Rough figures, taken from calculations and perturbed at random.

Evaluating the E_seg (bulk → site) for the Ga impurity occupying Si site 1 in atomic plane 1 of an amorphous Ti0.62(Si,Ge)0.38 contact to Si0.5Ge0.5 (sample 3, neighbouring atoms: 3 Ti, 2 Ge and 1 Si) with approximate HSE06 (VASP, unrelaxed, k points: 2) gives about -0.57 eV.
The approximate r2SCAN (VASP, unrelaxed) data give the E_seg (bulk → site) for substitutional Al at Ge site 17, coordinated by 5 Ti, 1 Ge and 3 Si, on the film side of the a-Ti0.50(Si,Ge)0.50/Si0.5Ge0.5 interface (wide sample 3) as -0.27 eV.
Our approximate r2SCAN (VASP, unrelaxed) estimate of the E_seg (bulk → site) for S replacing Si in atomic plane 1 of the interface between amorphous Ti0.50Si0.50 and Si (site 6, coordinated to 4 Ti and 3 Si, wide sample 1) is -0.81 eV.
Within the approximate HSE06 (Ansatz, unrelaxed, k points: 2, spin orbit: False) approximation, the E_seg (bulk → site) for a-Mo0.33Si0.67/Si interface model 2 with Sn_Si in plane 2 (site 1, 4 Si in the first shell) takes the value 0.2 eV.
Entry for B for Si in plane 2 (site 1, with 1 Ge and 3 Si as neighbours) at a contact of amorphous Ti0.50(Si,Ge)0.50 on Si0.5Ge0.5, sample 13: approximate r2SCAN (VASP, unrelaxed, k points: 4) E_seg (bulk → site) = about 0.00 eV.
The entry for the P-doped a-Ti0.50Si0.50/Si contact (wide-cell sample 5, dopant on Si site 4 in plane 3, with 4 Si neighbors) records the approximate HSE06 (Ansatz, unrelaxed) E_seg (bulk → site) as about -0.48 eV.
For a system consisting of substitutional S at the Ge site with 5 Ti and 1 Ge neighbours (site 1) on the amorphous side of the a-Ti0.50(Si,Ge)0.50/Si0.5Ge0.5 interface (wide sample 3), the approximate r2SCAN (VASP, unrelaxed) E_seg (bulk → site) is about -2.82 eV.
The approximate HSE06 with spin–orbit coupling E_seg (bulk → site) for substitutional S on Ge site 7 (3 Ti, 1 Ge and 2 Si neighbors) in plane 1 of the amorphous Ti0.50(Si,Ge)0.50/Si0.5Ge0.5 contact (wide sample 2) is about -1.98 eV.
Entry for a-Ni0.50Si0.50/Si interface model 4 with Al_Si in plane 2 (site 3, 4 Si in the first shell): approximate r2SCAN (Ansatz, unrelaxed) E_seg (bulk → site) = about -0.01 eV.
Method: approximate HSE06 with spin–orbit coupling; property: E_seg (bulk → site); structure: a-Pt0.50Si0.50/Si interface model 4 with Sb_Si in plane 2 (site 1, 4 Si in the first shell); value: about -1.02 eV.
We report the approximate r2SCAN (VASP, relaxed) E_seg (bulk → site) for a-Zr0.50Si0.50/Si interface model 3 with B_Si in plane 3 (site 1, 4 Si in the first shell) as -0.34 eV.
The E_seg (bulk → site) that approximate HSE06 (VASP, unrelaxed) assigns to B for Ge in the film (site 3, with 5 Ti, 1 Ge and 1 Si as neighbours) at a contact of amorphous Ti0.50(Si,Ge)0.50 on Si0.5Ge0.5, sample 13 is -0.46 eV.
